formula  space group  theory  static dielectric constant
Sr2Nd2O5  P21/c, no. 14  ML-r2SCAN meta-GGA  21.4
NbSeCl3  P2/c, no. 13  ML-r²SCAN and r²SCAN+rVV10  6.6